Properties predicted by machine learning (not first-principles results)

We ran ML-r2SCAN+rVV10 on Sn(100) on N-ended Ta2N(−12−11) (ε-Fe2N structure) (remark: this method failed a lab check) and found that its reversible work per unit area to separate the interface into two free surfaces is 1.91 J/m^2.

We ran ML-DFT-r2SCAN on a dilute Ag solute in Ge in P63/mmc and found that its solution energy relative to the elemental solute is 1.63 eV.

We ran ML-DFT-r2SCAN on monoclinic FeRuPt6(2 0 -1) surface in C2/m, No. 12 and found that its r2SCAN-calculated oxygen adsorption energy ΔE_O is 0.40 eV.

When cubic HfTaAl4 in F-43m, No. 216 is calculated with ML-r2SCAN, quasi-harmonic to first order, the mean linear thermal expansion coefficient at 300 K from r2SCAN is 8.7 ppm/°C.

When rhombohedral CaSn7Te3Cl12 in R-3m, No. 166 is calculated with ML-HSE06+D3, the ΔH_f is -1.07 eV/atom.

We ran ML-r2SCAN+rVV10 on melt-quenched amorphous 88.3WO3·8.4Nb2O5·3.4Ta2O5 (remark: a learned potential made the glass) and found that its per-atom formation energy is -2.31 eV/atom.

When monoclinic Ti3BN in P21/m, No. 11 is calculated with ML-DFT-r2SCAN, the ΔH_f is -1.18 eV/atom.

We ran ML-DFT-r2SCAN on monoclinic La12NbSb3O28 in C2/m, No. 12 and found that its ΔH_f is -3.26 eV/atom.